Learned estimates of DFT results for possibly hypothetical materials (not calculations).

Formula, Space group, System, Theory, Remark, Defect formation energy E^f for a mid-gap Fermi level [eV]
tetragonal Ag2MgS4Sn, I-4, "substitutional antimony on the tin site, under the most favorable growth conditions for the defect", ML-r²SCAN with HSE06 band edges, further charges may be stable, 0.68
rhombohedral Ca3(BO3)2 (calcium orthoborate), R-3c, "substitutional silicon on the boron site, under the most favorable growth conditions for the defect", ML-r²SCAN with HSE06 band edges, further charges may be stable, 2.06